Surrogate-model predictions for materials that may not exist (not calculations).

According to ML-r2SCAN, amorphous Si86P8B6 oxynitride with 79% N (remark: a learned potential made the glass) has a static dielectric constant of 8.

At the ML-r2SCAN level, Si0.8Ca0.11Zr0.09O1.65N0.16 glass (remark: a learned potential made the glass) shows a static dielectric constant of 6.1.

At the ML-r2SCAN level, amorphous Ge25S68Se7 (remark: a learned potential made the glass) shows a static dielectric constant of 5.6.

According to ML-r2SCAN, Se55Te25Ge20 glass (remark: a learned potential made the glass) has a static dielectric constant of 12.